# Properties predicted by machine learning for materials that may not exist (not calculations)

Crystal & Method & Remark & Formation energy [eV/atom] \\
\hline
glassy La$_2$O$_3$-doped SiO$_2$ (16.3 mol% La$_2$O$_3$) & ML-r²SCAN+rVV10 & a learned potential made the glass & -3.21 \\